Machine-learning estimates, not calculations

Calculations on Pm-3m CsPbF3(110) on R-3c AlF3(10-14) with ML-r2SCAN+rVV10 yield an ideal work of separation (W_sep) of 1.3 J/m².
With ML-r2SCAN+rVV10, we obtain for I41md TaAs(001) on R-3m RbLaO2(10-14) (remark: this method failed a lab check: work of separation) an ideal work of separation (W_sep) of 1.26 J/m².
Calculations on Pmc21 ScAlN2(010) [wurtzite (10-10)] on P3121 AlPO4(0001) with ML-r2SCAN+rVV10 yield an ideal work of separation (W_sep) of 2.44 J/m².
With ML-r2SCAN+rVV10, we obtain for hexagonal K3P(10-10) covered by rhombohedral YOF(0001) an ideal work of separation (W_sep) of 0.26 J/m².
With ML-r2SCAN+rVV10, we obtain for tetragonal ZnF2(101) covered by orthorhombic LaGaO3(110) an ideal work of separation (W_sep) of 1.35 J/m².
With ML-r2SCAN+rVV10, we obtain for rock-salt KI(100) covered by cubic BAs(110) an ideal work of separation (W_sep) of 0.28 J/m².
With ML-r2SCAN+rVV10, we obtain for rhombohedral Ba3As2O8(0001) covered by trigonal Ti2O(01-11) (remark: this method failed a lab check: work of separation) an ideal work of separation (W_sep) of 0.65 J/m².
With ML-r2SCAN+rVV10, we obtain for Ce(111) on CaO(001) (rock salt structure) (remark: this method failed a lab check: a work of adhesion's change between two substrates) a separation work of 1.01 J/m².
With ML-r2SCAN+rVV10, we obtain for tetragonal Nb5Te4(110) covered by tetragonal TaO2(110) an ideal work of separation (W_sep) of 0.71 J/m².
Calculations on tetragonal Ni3P(110) covered by CsCl-type ThTe(110) with ML-r2SCAN+rVV10 yield an ideal work of separation (W_sep) of 2.43 J/m².
With ML-r2SCAN+rVV10, we obtain for tetragonal RbAlF4(100) covered by hexagonal LiPd(0001) (remark: this method failed a lab check: work of separation) an ideal work of separation (W_sep) of 0.7 J/m².
Calculations on orthorhombic PtGe2(010) covered by hexagonal Mg(10-11) with ML-r2SCAN+rVV10 yield an ideal work of separation (W_sep) of 1.9 J/m².
Calculations on P4/mmm MnPt(101) on R-3m Sr3V2O8(0001) with ML-r2SCAN+rVV10 (remark: this method failed a lab check: work of separation) yield an ideal work of separation (W_sep) of 1 J/m².
With ML-r2SCAN+rVV10, we obtain for hexagonal InGaO3(10-12) covered by bcc V(110) (remark: this method failed a lab check: work of separation) an ideal work of separation (W_sep) of 4.35 J/m².
Calculations on Nb(110) on top of TiB(210) with ML-r2SCAN+rVV10 (remark: this method has passed no lab check, and failed one on pairs that react) yield a separation work of 4.37 J/m².
Calculations on tetragonal FePt(100) covered by α-V2C(110) with ML-r2SCAN+rVV10 yield an ideal work of separation (W_sep) of 5.1 J/m².
With ML-r2SCAN+rVV10, we obtain for tetragonal CuBSe2(101) covered by cubic ZnS(100) an ideal work of separation (W_sep) of 1.08 J/m².
Calculations on monoclinic Y2Si2O7(110) covered by CsCl-type ThTe(110) with ML-r2SCAN+rVV10 (remark: this method failed a lab check: work of separation) yield an ideal work of separation (W_sep) of 1.08 J/m².
With ML-r2SCAN+rVV10, we obtain for rock-salt NaH(100) covered by tetragonal CdSiAs2(101) an ideal work of separation (W_sep) of 0.3 J/m².
With ML-r2SCAN+rVV10, we obtain for sulvanite-type Cu3VSe4(110) covered by CdSb-type ZnAs(010) an ideal work of separation (W_sep) of 0.86 J/m².
With ML-r2SCAN+rVV10, we obtain for orthorhombic PtGe(011) covered by hexagonal Co(0001) an ideal work of separation (W_sep) of 2.69 J/m².
With ML-r2SCAN+rVV10, we obtain for cubic CaO(100) covered by cubic ScAl3(100) (remark: this method failed a lab check: work of separation) an ideal work of separation (W_sep) of 0.79 J/m².
With ML-r2SCAN+rVV10, we obtain for La(111) on top of Ta-terminated tungsten carbide-type TaN(10−12) (remark: this method has passed no lab check, and failed one on pairs that react) a separation work of 2.69 J/m².
Calculations on Pm-3m YZn(110) on Fm-3m LiH(100) with ML-r2SCAN+rVV10 (remark: this method failed a lab check: work of separation) yield an ideal work of separation (W_sep) of 0.7 J/m².
With ML-r2SCAN+rVV10, we obtain for pyrite-type PdSb2(100) covered by cubic RuAl(100) an ideal work of separation (W_sep) of 3.46 J/m².
With ML-r2SCAN+rVV10, we obtain for tetragonal FePt(100) covered by fluorite-type PtIn2(110) an ideal work of separation (W_sep) of 3.22 J/m².
Calculations on Mg(0001) on top of BeO(11−20) with ML-r2SCAN+rVV10 (remark: this method failed a lab check: a work of adhesion's change between two substrates) yield a separation work of 0.29 J/m².
With ML-r2SCAN+rVV10, we obtain for orthorhombic Sr2PdO3(001) covered by fcc Ag(100) (remark: this method failed a lab check: work of separation) an ideal work of separation (W_sep) of 0.74 J/m².
With ML-r2SCAN+rVV10, we obtain for β-BaCu4S3(021) covered by cubic NiMnSb(110) (remark: this method failed a lab check: work of separation) an ideal work of separation (W_sep) of 1.43 J/m².
With ML-r2SCAN+rVV10, we obtain for tetragonal TiH2(112) covered by cubic Ca(110) an ideal work of separation (W_sep) of 1.26 J/m².
With ML-r2SCAN+rVV10, we obtain for mullite-type Bi2Al4O9(010) covered by orthorhombic P(010) an ideal work of separation (W_sep) of 0.21 J/m².
Calculations on cubic HoTl(110) covered by cubic HfN(100) with ML-r2SCAN+rVV10 yield an ideal work of separation (W_sep) of 2 J/m².